tetragonal Cd₃Cs₄F₁₀ (I4/mmm)
functional: ML-DFT (r2SCAN)
energy offset between the first and second valence bands: 0.000 eV